Neural-network predictions for materials that may not exist (not first-principles results)

Pt₃Au/HfO₂ stack, with 7 O/nm² at the interface / ML-r2SCAN (remark: a learned potential made the glass) / work of adhesion W_ad for rigid separation: 2.15 J m⁻²